Estimates for ideal, clean interfaces

| crystal | theory | interfacial work of separation [J/m²] |
|---|---|---|
| cubic BeS(111)B on top of trigonal Pd$_3$P$_2$S$_8$(0001) | ML-r²SCAN+rVV10 | 0.8 |
| trigonal ZrTe$_2$(0001) on top of hexagonal WC(10$\bar{1}$0) | ML-r²SCAN+rVV10 | 0.5 |